MgInAlSe4 [I-4] was studied in ML-r2SCAN meta-GGA, where its mean vibrational frequency equals 177 cm⁻¹.
Ca4SbNTe [Cmcm] was studied in ML-r2SCAN meta-GGA, where its mean vibrational frequency equals 183 cm⁻¹.
Mg2Cr2Mo2O9 [P-3c1] was studied in ML-r2SCAN+U, where its mean vibrational frequency equals 396 cm⁻¹.
Ga2FeGe8 [P21/m] was studied in ML-r2SCAN meta-GGA, where its mean vibrational frequency equals 172 cm⁻¹.
Sr2SiF8 [C2/m] was studied in ML-r2SCAN meta-GGA, where its mean vibrational frequency equals 320 cm⁻¹.
PtGaNbO6 [P42nm] was studied in ML-r2SCAN meta-GGA, where its mean vibrational frequency equals 393 cm⁻¹.
Within ML-r2SCAN meta-GGA, Sc3NiMn3 [C2/m] is found to have a mean vibrational frequency of 172 cm⁻¹.
Within ML-r2SCAN meta-GGA, Sr2Al2O5 [P21/m] is found to have a mean vibrational frequency of 380 cm⁻¹.
NiTlFeF6 [P42nm] was studied in ML-r2SCAN+U, where its mean vibrational frequency equals 244 cm⁻¹.
MoAl2P2 [P63/mmc] was studied in ML-r2SCAN meta-GGA, where its mean vibrational frequency equals 264 cm⁻¹.
Within ML-r2SCAN meta-GGA, SrLa2HfO6 [Pc] is found to have a mean vibrational frequency of 276 cm⁻¹.
Within ML-r2SCAN meta-GGA, Sr2KCuO4 [P4/mmm] is found to have a mean vibrational frequency of 266 cm⁻¹.
Within ML-r2SCAN+rVV10, V3TaCa8 [Cm] is found to have a mean vibrational frequency of 141 cm⁻¹.
La3AlO6 [Cmc21] was studied in ML-r2SCAN meta-GGA, where its mean vibrational frequency equals 315 cm⁻¹.
Cs2CdCl4 [I4/mmm] was studied in ML-r2SCAN+rVV10, where its mean vibrational frequency equals 109 cm⁻¹.
ordered ZnGe0.5Si0.5As2 [I-4] was studied in ML-r2SCAN meta-GGA, where its mean vibrational frequency equals 195 cm⁻¹.